Formula & Symmetry & System & Theory & Remark & Result \\
\hline
Lu1 Nb1 O4 & P2/c & Nb(Lu) & ML-r2SCAN with HSE06 band edges & further charges may be stable & (+1/0) defect level above the top of the valence band 3.98 eV \\
amorphous Si0.17As0.23Te0.6 & - & - & ML-r2SCAN+D3 & a learned potential made the glass & formation energy 0.07 eV/atom \\
W(110)/Li-terminated LiAlO2(101) interface & - & - & ML-r2SCAN+rVV10 & this method failed a lab check & work of separation W_sep 1.10 J/m^2 \\
Ac1 Ag1 Ba1 S3 & Pnma & - & ML-G0W0 with spin-orbit coupling & - & predicted bandgap energy 3.11 eV \\